Machine-learning estimates, not calculations

surrogate HSE06 hybrid DFT predicts that Ta migration by the interstitial mechanism in SiC (F-43m) (3C, charge +3) has a migration barrier of 2.21 eV. estimated HSE06 hybrid DFT gives interstitial platinum (Pt_{i}) diffusion in zincblende BAs (neutral) a migration barrier of 1.23 eV. estimated r2SCAN meta-GGA gives interstitial vanadium diffusion in tetragonal ZrO2 (+2 charge state) a migration barrier of 2.15 eV. ML-predicted r2SCAN meta-GGA predicts that interstitial cadmium (Cd_{i}) diffusion in rutile SnO2 (+2 charge state) has a migration barrier of 0.19 eV. ML-r2SCAN meta-GGA gives interstitial germanium (Ge_{i}) diffusion in zincblende ZnS (+2 charge state) a migration barrier of 0.89 eV. ML-estimated r2SCAN meta-GGA predicts that Fe migration by the interstitial mechanism in GaN (P63mc) (wurtzite, charge +3) has a migration barrier of 1.55 eV. ML-r2SCAN meta-GGA predicts that vacancy-mediated yttrium diffusion on the cobalt sublattice in hcp Co has a migration barrier of 1.28 eV. ML-HSE06 hybrid DFT gives vacancy-mediated barium diffusion on the yttrium sublattice in bixbyite Y2O3 (-4 charge state) a migration barrier of 2.71 eV. estimated r2SCAN meta-GGA predicts that vacancy-mediated phosphorus diffusion on the rhodium sublattice in fcc Rh has a migration barrier of 1.26 eV. ML-estimated HSE06 hybrid DFT gives Si migration by the interstitial mechanism in CdTe (F-43m) (zinc-blende, charge +4) a migration barrier of 1.5 eV. estimated r2SCAN meta-GGA predicts that interstitial rhenium (Re_{i}) diffusion in zincblende GaAs (+2 charge state) has a migration barrier of 1.15 eV. ML-r2SCAN meta-GGA gives vacancy-mediated lutetium diffusion on the calcium sublattice in fluorite-type CaF2 (-1 charge state) a migration barrier of 2.95 eV.